Calculated results with some random noise added

We ran approximate HSE06 on a S atom occupying a C site beside S on the C site in cubic diamond (C) and found that its binding energy (attraction positive) for S_C(+1) + S_C(+1) → S_C–S_C(+2) is 0 eV.

We ran approximate HSE06 on an Y_Zr substitution beside La replacing a Zr atom in monoclinic ZrO2 and found that its binding energy (positive if they attract) (Fermi level at mid-gap) is -0.08 eV.

When an O_N substitution next to a vacant nitrogen site in wurtzite AlN is calculated with approximate HSE06, the fixed-charge binding energy (q = 0) is 1.12 eV.

We ran approximate HSE06 on a nearest-neighbor pair of N replacing an O atom and a Mo_In substitution in bixbyite In2O3 and found that its binding energy in the neutral charge state is 2 eV.

We ran approximate HSE06 on a complex of substitutional Si on the Al sublattice and a Si atom occupying an Al site in theta-Al2O3 and found that its pair binding energy (Si_Al(-1) + Si_Al(+1) → Si_Al–Si_Al(0)) is 1.24 eV.

We ran approximate HSE06 on O occupying one C site next to the C vacancy in 3C-SiC and found that its energy lowering upon pairing, O_C(+2) + v_C(+1) → O_C–v_C(+3) is -0.4 eV.

We ran approximate HSE06 on the O vacancy beside substitutional N on the O sublattice in HfZrO4 in Pc (an ordered alloy) (remark: N_O–v_O(+5) may not be converged; a level of N_O–v_O may be missing) and found that its association energy for N_O(+3) + v_O(+2) → N_O–v_O(+5) is -0.16 eV.

We ran approximate HSE06 on a nearest-neighbor pair of Si at a La site and substitutional Al on the La sublattice in hexagonal La2O3 in P-3m1 and found that its binding energy (positive if they attract) (Al_La(+1) + Si_La(+1) → Al_La–Si_La(+2)) is -0.28 eV.

We ran approximate HSE06 on the Cd_Ga-H_i complex in zinc-blende GaP in F-43m and found that its binding energy evaluated at the conduction band's bottom is -0.46 eV.

We ran approximate HSE06 on the Na-on-Ca substitution with Na on the Ca sublattice as its nearest neighbour in CaF2 in Fm-3m and found that its binding energy of the pair in charge state -1 is 0.11 eV.

When La on Sr's site next to a vacancy of Sr in tetragonal SrTiO3 is calculated with approximate HSE06 (remark: sensitive to the host's soft mode; the perfect host can distort, which the reference lacks; La_Sr–v_Sr(+1) has rearranged away from the named sites; the host may rearrange around La_Sr–v_Sr(+1); the host may rearrange around v_Sr(0)), the equilibrium binding energy at the host's own trapped hole's level is 0.38 eV.

We ran approximate HSE06 on S on Si's site next to interstitial Cl in diamond cubic Si in Fd-3m and found that its binding energy associated with S_Si(0) + Cl_i(0) → S_Si–Cl_i(0) is 1.75 eV.

We ran approximate HSE06 on the Al_Ge-F_O complex in alpha-quartz GeO2 in P3121 and found that its binding energy (positive if they attract) (Al_Ge(0) + F_O(+1) → Al_Ge–F_O(+1)) is 0.88 eV.

We ran approximate HSE06 on the nearest-neighbour pair of Ca on the Ga sublattice and an interstitial Ga atom in monoclinic Ga2O3 and found that its binding energy of the 0 complex is 0.67 eV.

We ran approximate HSE06 on one C atom in place of a host Ga atom and the Si_Ga substitutional defect side by side in wurtzite GaN and found that its binding energy evaluated at the valence band's top is 0.28 eV.

When the V_Hf-V_O pair in monoclinic HfO2 in P21/c is calculated with approximate HSE06 (remark: the host may rearrange around v_Hf–v_O(0); the host may rearrange around v_Hf(-2)), the reaction energy gain for v_Hf(-2) + v_O(+2) → v_Hf–v_O(0) is 2.46 eV.

We ran approximate HSE06 on H at an interstitial site next to a vacancy on the Sn sublattice in rutile SnO2 (remark: v_Sn–H_i can rearrange into a lower defect; v_Sn(-4) may not be converged; v_Sn can rearrange into a lower defect) and found that its complex binding energy for total charge -3 is 3.73 eV.

We ran approximate HSE06 on the first-neighbour pair formed by a single Na interstitial and C occupying one O site in α-quartz SiO2 (remark: C_O–Na_i(+1) is lower with its parts further apart) and found that its energy lowering upon pairing, C_O(0) + Na_i(+1) → C_O–Na_i(+1) is -0.26 eV.

When the Te vacancy with a single P atom replacing Te as its nearest neighbour in ZnTe in F-43m is calculated with approximate HSE06 (remark: the host may rearrange around P_Te–v_Te(-1); P_Te–v_Te can rearrange into a lower defect; v_Te can rearrange into a lower defect), the binding energy at E_F = the conduction band's bottom is -0.11 eV.

We ran approximate HSE06 on a single Mg atom replacing B paired with N on the B sublattice at nearest-neighbour distance in bulk hexagonal BN and found that its energy lowering upon pairing, Mg_B(-1) + N_B(+1) → Mg_B–N_B(0) is 2.19 eV.

We ran approximate HSE06 on the 1NN complex of O occupying one S site with a single Re atom replacing Mo in bulk 2H-MoS2 (remark: the donor level of Re_Mo is probably too deep) and found that its binding energy, neutral complex from neutral partners is -0.23 eV.

We ran approximate HSE06 on substitutional O on the N site paired with the O-on-N substitution at nearest-neighbour distance in orthorhombic Si2N2O (remark: the host may rearrange around O_N–O_N(0)) and found that its neutral binding energy is 2.43 eV.

We ran approximate HSE06 on a vacancy of Be next to a vacancy of Be in wurtzite BeO (remark: v_Be–v_Be(+2) can rearrange into a lower defect; v_Be–v_Be can rearrange into a lower defect) and found that its binding energy (positive if they attract) (v_Be(+1) + v_Be(+1) → v_Be–v_Be(+2)) is -0.46 eV.

We ran approximate HSE06 on O replacing a N atom paired with the N vacancy in beta-Si3N4 (remark: the host may rearrange around O_N(0)) and found that its binding energy in the neutral charge state is 2.51 eV.